At the ML-DFT-r2SCAN level, a neutral missing N atom (VN) in Ca2MgN2 [I4/mmm] (N-rich) shows a formation enthalpy of 2.31 eV.
At the ML-r2SCAN+rVV10 level, a trigonal SrSb2O6(11-20)/cubic ZrO2(111) junction (remark: this method failed a lab check) shows a work of separation of 1.62 J/m^2.
According to ML-DFT-r2SCAN, the Mn_Sn–Sn_Mn double antisite in Mn3Sn7 [Im-3m] (charge: 0) has an energy cost of swapping two nearby atoms of 1.39 eV.
According to ML-r2SCAN+rVV10 with HSE06 band edges, P substituting for C (PC) in Sc2CF2 [P-3m1] (remark: further charges may be stable) has a (+/0) level relative to the valence band maximum of 1.81 eV.
According to an ML model of a dielectric-dependent hybrid + SOC, the NaSbO3/KNb0.75Sb0.25O3 heterojunction, strained to SrTiO3 (001) (remark: this method failed a lab check) has a barrier height for electrons going from NaSbO3 to KNb0.75Sb0.25O3 of 0.50 eV.
At the ML-DFT-r2SCAN level, Zr4Ag3As4S [P-62m] (remark: without LO-TO splitting) shows a highest optical phonon frequency at Γ of 283 cm⁻¹.
According to ML-r2SCAN+rVV10 with HSE06 band edges, monolayer h-BN contacted by RuO2(110) (remark: this method failed a lab check) has an E_c − E_F at the interface of 3.91 eV.
According to ML-DFT-r2SCAN, MnZr3N4 [P-4m2] has a shear modulus μ of 137 GPa.